# Output of a DFT surrogate

Task: estimate the ML-DFT-r2SCAN result for Li5NbO5 (space group C2/m).
Answer: effective mass of electrons 1.09 m_0